ML-r2SCAN gives the (112̄6) facet of Ba₂Nd₂MgTi₃O₁₂ (#166) (remark: 4f levels left out) a valence band maximum below the vacuum level of 5.75 eV.

ML-r2SCAN gives a neutral Mg vacancy defect (Vac_{Mg}) in Mg₈Rh₄Al (#227) (Mg-rich) a defect formation enthalpy ΔHf of 1.87 eV.

ML-r2SCAN with hybrid band edges predicts that amorphous B₂Si₂O₇ deposited on GaAs (remark: a learned potential made the glass; this method failed a lab check) has a CBO (insulator relative to the semiconductor) of 4.18 eV.

ML-r2SCAN and r2SCAN+rVV10 predicts that BaMnMgAs₂ (#36) has a static dielectric constant ε0 of 15.3.

an ML model of a dielectric-dependent hybrid + SOC gives KTaO3/LaScO3 on BaSnO3(001) (remark: this method failed a lab check) a valence band offset (first layer relative to the second layer) of 0.14 eV.

ML-r2SCAN predicts that Ti₂GeN (#194) has an electrical resistivity at 300 K of 19.3 μΩ cm.

ML-r2SCAN predicts that CaWO₄ (#118) (remark: without LO-TO splitting) has a maximum zone-center phonon frequency (no LO-TO splitting) of 959 1/cm.

ML-r2SCAN predicts that Rh₅Ga₂Si (#55) has a B0 of 227 GPa.

ML-HSE06 gives the (100) surface of Ba2Ti3Ta4O18 (P21/c) (from the bulk band edges) a valence band maximum below the vacuum level of 7.79 eV.

ML-r2SCAN gives NaRuF6 (R-3) (remark: without LO-TO splitting) a maximum zone-center phonon frequency (no LO-TO splitting) of 663 1/cm.

ML-r2SCAN predicts that AgCaNb₂O₆F (#74) has an effective mass of electrons of 0.89 m_e.

ML-PBEsol + SOC predicts that FePt₃Al₄ (#229) has an electrical resistivity at 300 K of 12.7 μΩ cm.